# Neural-network predictions for materials that may not exist (not first-principles results)

Sn solute in Ti at 400 K was studied in ML-DFT-r2SCAN, where its free energy of solute segregation to grain boundaries equals -0.2 eV. Sn solute in Al at 550 K was studied in ML-DFT-r2SCAN, where its free energy of solute segregation to grain boundaries equals -0.7 eV. Within ML-DFT-r2SCAN, H solute in Ag at 900 K is found to have a free energy of solute segregation to grain boundaries of 0.0 eV. Within ML-DFT-r2SCAN, Hf solute in Ru at 900 K is found to have a free energy of solute segregation to grain boundaries of -0.5 eV. Within ML-DFT-r2SCAN, Te solute in Al at 400 K is found to have a free energy of solute segregation to grain boundaries of -1.1 eV. Within ML-DFT-r2SCAN, Fe solute in Ag at 500 K is found to have a free energy of solute segregation to grain boundaries of -0.1 eV. Within ML-DFT-r2SCAN, As solute in Rh at 850 K is found to have a free energy of solute segregation to grain boundaries of -0.8 eV. Re in Al at 450 K was studied in ML-DFT-r2SCAN, where its free energy of solute segregation to grain boundaries equals -0.3 eV. Tl solute in Ag at 400 K was studied in ML-DFT-r2SCAN, where its free energy of solute segregation to grain boundaries equals -0.3 eV. Within ML-DFT-r2SCAN, Ca in Pd at 900 K is found to have a free energy of solute segregation to grain boundaries of -0.5 eV. Ba solute in Ag at 850 K was studied in ML-DFT-r2SCAN, where its free energy of solute segregation to grain boundaries equals -1.3 eV. Within ML-DFT-r2SCAN, Sr in Cu at 850 K is found to have a free energy of solute segregation to grain boundaries of -1.9 eV. La solute in Ru at 450 K was studied in ML-DFT-r2SCAN, where its free energy of solute segregation to grain boundaries equals -1.6 eV. Within ML-DFT-r2SCAN, Ti solute in Au at 600 K is found to have a free energy of solute segregation to grain boundaries of -0.1 eV. Pt solute in Al at 550 K was studied in ML-DFT-r2SCAN, where its free energy of solute segregation to grain boundaries equals -0.6 eV. Within ML-DFT-r2SCAN, Zr solute in Pt at 550 K is found to have a free energy of solute segregation to grain boundaries of -0.2 eV. Within ML-DFT-r2SCAN, Mn solute in Al at 800 K is found to have a free energy of solute segregation to grain boundaries of -0.1 eV. Within ML-DFT-r2SCAN, Mg in Ag at 900 K is found to have a free energy of solute segregation to grain boundaries of -0.1 eV. Within ML-DFT-r2SCAN, Ti solute in Ir at 850 K is found to have a free energy of solute segregation to grain boundaries of -0.2 eV. Sc solute in Rh at 550 K was studied in ML-DFT-r2SCAN, where its free energy of solute segregation to grain boundaries equals -0.5 eV. S solute in Cu at 750 K was studied in ML-DFT-r2SCAN, where its free energy of solute segregation to grain boundaries equals -0.9 eV. Within ML-DFT-r2SCAN, W solute in Al at 700 K is found to have a free energy of solute segregation to grain boundaries of -0.4 eV. Ge solute in Cu at 550 K was studied in ML-DFT-r2SCAN, where its free energy of solute segregation to grain boundaries equals -0.4 eV. Within ML-DFT-r2SCAN, Al in Mo at 400 K is found to have a free energy of solute segregation to grain boundaries of -0.3 eV. Within ML-DFT-r2SCAN, V in Ni at 700 K is found to have a free energy of solute segregation to grain boundaries of -0.2 eV. As in Ru at 600 K was studied in ML-DFT-r2SCAN, where its free energy of solute segregation to grain boundaries equals -1.0 eV. B in Ta at 800 K was studied in ML-DFT-r2SCAN, where its free energy of solute segregation to grain boundaries equals -2.6 eV. Within ML-DFT-r2SCAN, Br solute in Al at 750 K is found to have a free energy of solute segregation to grain boundaries of -1.6 eV. Au solute in Al at 650 K was studied in ML-DFT-r2SCAN, where its free energy of solute segregation to grain boundaries equals -0.4 eV. Within ML-DFT-r2SCAN, Re solute in Al at 800 K is found to have a free energy of solute segregation to grain boundaries of -0.3 eV. Ru solute in Ti at 750 K was studied in ML-DFT-r2SCAN, where its free energy of solute segregation to grain boundaries equals -0.5 eV. Within ML-DFT-r2SCAN, Au solute in Ni at 850 K is found to have a free energy of solute segregation to grain boundaries of -0.6 eV.